Surrogate-model predictions

P63/mmc Ta3AlC2(0001) on Fm-3m TaC(100) / ML-estimated r²SCAN+rVV10 / interfacial work of separation 3.9 J/m^2
Fe(110) on an orthorhombic perovskite-structured NaTaO$_{3}$(120) substrate / ML-estimated r²SCAN+rVV10 (remark: this method failed a lab check: a work of adhesion's change between two substrates) / interfacial work of separation 1.1 J/m^2